Compound  Space group  Theory  ρλ figure of merit along the worst transport axis [×10⁻¹⁶ Ω m²]
Sr3AgSn3Bi2  P-62m  ML-r²SCAN+rVV10  27
CaInGa  C2/m  ML-r²SCAN  35
Sc2Mn4Zn3C3  C2/c  ML-r²SCAN  64
Cu6Au2Al  C2/m  ML-r²SCAN  12
TiNb2Zn  P4/mmm  ML-r²SCAN  14
Pd6GaSn  I-42m  ML-r²SCAN  16
Y2MnAgN  P4/mmm  ML-r²SCAN  23
HfTi4Rh  P4/mmm  ML-r²SCAN  25
Ti3CuSi2Mo2  P4/mmm  ML-r²SCAN  20
Ca4RhAu  P4/mmm  ML-r²SCAN  54
LaMn2Ge2  I4/mmm  ML-r²SCAN  45
Mg4Au2In  R-3m  ML-r²SCAN  14
CrRh6Al5  Cmmm  ML-r²SCAN  37
Y3OsZn3Ge2  Immm  ML-r²SCAN  39
Sr2Ir3LaGa4  P-4m2  ML-r²SCAN  47
La4Si2Sb  I-42d  ML-r²SCAN  43
Y6Ag2Ge4As3S3  P-62m  ML-r²SCAN  153
LaScPdAu  R3m  ML-r²SCAN  21
Ti2NiPt2  Immm  ML-r²SCAN  20
Sr3Au4Ga2  C2/m  ML-r²SCAN  33
YbZnTe  P6_3mc  ML-r²SCAN  280
Ba3MgAu4  R-3m  ML-r²SCAN  25
CaTiGe  Pnma  ML-r²SCAN  162
Pd3Ag12Zn  P4/mmm  ML-r²SCAN  12